crystal, symmetry, functional, Debye temperature from the mean phonon frequency [K]
V3MnBa3Ge2O15, No. 186, ML-r²SCAN+U, 686
UMgBa3S6, No. 167, ML-r²SCAN+rVV10, 323
Cs2LiAsO4, P-1, ML-r²SCAN, 598
ScAgC3O8, P21/m, ML-r²SCAN, 1110
Pd5Se4, No. 14, ML-r²SCAN, 285
AgInSb12S14, No. 7, ML-r²SCAN+rVV10, 294
AgCuIn2S4, I-42m, ML-r²SCAN+rVV10, 350
Pm2SrS4, No. 62, ML-r²SCAN, 324